Neural-network predictions for known or invented materials (not calculations):

Formula & Space group & Case & Theory & Remark & Result \\
\hline
RbCl (100) (Fm-3m)/GdNbO4 (010) (C2/c) stack, coincidence cell 2 & - & - & ML-r2SCAN+rVV10 with HSE06 band edges & 4f levels left out & valence band offset Ev(RbCl) − Ev(GdNbO4) 0.13 eV \\
GaAs3 & R-3m & (10-11) surface & ML-r2SCAN+rVV10 & - & specific surface energy 0.43 J m⁻² \\
interface of LaAl0.5Sc0.5O3 with LaAlO3, (001) orientation, at the in-plane lattice constant of SrTiO3 & - & - & an ML model of a dielectric-dependent hybrid with spin–orbit coupling & this method failed a lab check & conduction band offset Ec(LaAlO3) − Ec(LaAl0.5Sc0.5O3) -0.94 eV \\
K2InSe3I6Br3 & C2/c, monoclinic & - & ML-r2SCAN+U+rVV10 and HSE06 & - & optical dielectric constant 4.89 \\
Mn3FeGe2 & Cm, monoclinic & (010) slab & an ML model of the study of adsorption in HSE06+D4 (starting from r2SCAN's structures) & - & energy of adsorption of OH from the D4-corrected HSE06 hybrid functional -0.73 eV \\
MoSe2 (0001) (P6_3/mmc)/Ba3SiO5 (001) (I4/mcm) stack & - & - & ML-r2SCAN+rVV10 with HSE06 band edges & - & valence band offset Ev(MoSe2) − Ev(Ba3SiO5) -0.42 eV \\
BaCuSi & P-6m2, hexagonal & - & ML-r2SCAN meta-GGA & - & plasma frequency 4.32 eV \\
interface of AlGaP (Al content 68.75%) with SiGe (Ge content 3.125%), (001) orientation, at the in-plane lattice constant of GaAs & - & - & ML-HSE06 with spin–orbit coupling & this method failed a lab check & conduction band offset Ec(Si0.96875Ge0.03125) − Ec(Al0.6875Ga0.3125P) -0.37 eV \\
Al2In4Ni3Te9Se6 & P-1, triclinic & - & ML-r2SCAN+rVV10 & - & formation energy -0.45 eV atom⁻¹ \\
TiNbBi2 & P4mm & Ti migration by the interstitial mechanism, path: the easiest & ML-r2SCAN on a learned potential's paths & - & migration barrier 0.58 eV \\
Y3GaSiSn12 & Amm2, orthorhombic & - & ML-r2SCAN meta-GGA & - & formation energy -0.26 eV atom⁻¹ \\
Tc3IrSi4 & R3, rhombohedral & - & ML-r2SCAN meta-GGA & - & compression modulus 234 GPa \\
Ba3Sr6ScIr8Rh & P-3m1 & - & ML-r2SCAN meta-GGA & - & estimated Eg 0.00 eV \\
Zr9TiIn2 & P4/mmm & - & ML-r2SCAN meta-GGA & - & estimated Eg 0.00 eV \\
C11H12N4O & P-1, triclinic & - & ML-r2SCAN+rVV10 & - & formation energy -0.07 eV atom⁻¹ \\
Zr3Pd on top of a-Al2O3 & - & - & ML-r2SCAN meta-GGA & a learned potential made the glass & rigid work of separation 3.32 J m⁻² \\
TlAgMg2S4 & I-42m & - & ML-TASK & - & estimated Eg 2.06 eV \\
Sr3MoO6 & R-3, rhombohedral & - & ML-r2SCAN meta-GGA & - & isotopically pure average lattice thermal conductivity at room temperature (r2SCAN, BTE) 5.3 W/(m·K) \\
ScRh4C3 & Pnma, orthorhombic & (001) slab & ML-r2SCAN meta-GGA & - & workfunction 4.23 eV \\
GaPt & Pnma, orthorhombic & - & ML-r2SCAN meta-GGA & - & average linear thermal expansion coefficient at room temperature 11.7 10⁻⁶/K \\
La2Rh2Ge & Cmce, orthorhombic & - & ML-r2SCAN meta-GGA & - & ρ(300 K) 165 uOhm cm \\
Y5PdSe4 & C2/m, monoclinic & - & ML-r2SCAN meta-GGA & - & formation energy -1.78 eV atom⁻¹ \\
CuPtSi2 & I4/mmm, tetragonal & - & ML-r2SCAN meta-GGA & - & estimated Eg 0.00 eV \\
gallium (Ga) & P6_3/mmc, hexagonal & isolated Cu solute atom & ML-r2SCAN meta-GGA & - & solution enthalpy referenced to the pure solute element 0.25 eV \\
film of Ag (111) (Fm-3m) on GaN (110) (F-43m) & - & - & ML-r2SCAN+rVV10 with HSE06 band edges & this method failed a lab check & n-type SBH 1.02 eV \\
Au2O3 (010) (Fdd2)/Rb2S (111) (Fm-3m) stack & - & - & ML-r2SCAN+rVV10 with HSE06 band edges & - & valence band offset Ev(Au2O3) − Ev(Rb2S) -0.27 eV \\
MgIrPt2 & Cmmm, orthorhombic & - & ML-r2SCAN meta-GGA & - & plasma frequency 6.93 eV \\
Ba0.5Ca0.5Zr0.75Ge0.25O3/Ba0.5Sr0.5TiO3 on BaHf0.25Ti0.75O3(001) & - & - & an ML model of a dielectric-dependent hybrid with spin–orbit coupling & this method failed a lab check & valence band offset Ev(Ba0.5Ca0.5Zr0.75Ge0.25O3) − Ev(Ba0.5Sr0.5TiO3) -0.77 eV \\
CsSnSbTe3 & P3m1, trigonal & - & ML-r2SCAN meta-GGA & - & static dielectric constant κ 91 \\
CuGeTeO6 & C2/c & (111) surface, from the bulk band edges & ML-r2SCAN meta-GGA & - & ionization energy 7.44 eV \\
KBaZrTaO6 & F-43m, cubic & - & ML-r2SCAN meta-GGA & without LO-TO splitting & highest optical phonon frequency at Γ 851 cm^-1 \\
Ti3AlC2 (0001) (P6_3/mmc)/YScO3 (110) (Pnma) junction & - & - & ML-r2SCAN+rVV10 & this method failed a lab check & work of separation per unit area 2.34 J m⁻² \\